Machine-learning estimates, not calculations

[ML-r2SCAN+rVV10] hexagonal PtSn(10-10)/orthorhombic AlInN2(010) [wurtzite (10-10)] interface (remark: this method failed a lab check: work of separation): interfacial work of separation = 2.1 J m-2
[ML-r2SCAN+rVV10] rhombohedral NiCl2(0001)/rhombohedral La2GeI2(0001) interface: interfacial work of separation = 0.2 J m-2
[ML-r2SCAN+rVV10] zircon-type TaBO4(110)/cubic CsPbCl3(100) interface: interfacial work of separation = 0.4 J m-2
[ML-r2SCAN+rVV10] R-3m AgInO2(01-12) on P4/nmm LaOCl(001): interfacial work of separation = 0.4 J m-2
[ML-r2SCAN+rVV10] monoclinic CoGe(001)/L10 MnPt(001) interface: interfacial work of separation = 4.2 J m-2
[ML-r2SCAN+rVV10] rock-salt PaN(100)/tetragonal ZrSiS(001) interface: interfacial work of separation = 2.3 J m-2
[ML-r2SCAN+rVV10] hexagonal Hf(10-10)/tetragonal Hf3Ge2(111) interface: interfacial work of separation = 3.8 J m-2
[ML-r2SCAN+rVV10] cubic SnF3(111)/SiC(111)A (F-43m) interface: interfacial work of separation = 3.3 J m-2
[ML-r2SCAN+rVV10] tetragonal NbAs(001)/orthorhombic ZrGe2(010) interface: interfacial work of separation = 4.4 J m-2
[ML-r2SCAN+rVV10] cubic BaO(100)/CsCl-type TlCl(100) interface: interfacial work of separation = 0.4 J m-2
[ML-r2SCAN+rVV10] Pm-3m NdHg(110) on Ibam V6Si5(011): interfacial work of separation = 2.4 J m-2
[ML-r2SCAN+rVV10] L12 CuAu3(100)/cubic TiW(100) [bcc (100)] interface: interfacial work of separation = 4 J m-2
[ML-r2SCAN+rVV10] P63/mmc Re(10-10) on P6/mmm SrPd5(10-10): interfacial work of separation = 4.4 J m-2
[ML-r2SCAN+rVV10] hexagonal Zr(0001)/cubic LuPd(100) interface: interfacial work of separation = 3.3 J m-2
[ML-r2SCAN+rVV10] orthorhombic V6Si5(110)/hexagonal Ru(0001) interface: interfacial work of separation = 5.1 J m-2
[ML-r2SCAN+rVV10] Al3Sc(111) on BaO-ended BaTiO3(001) (cubic perovskite structure) (remark: this method failed a lab check: a work of adhesion's change between two substrates): interfacial work of separation = 0.7 J m-2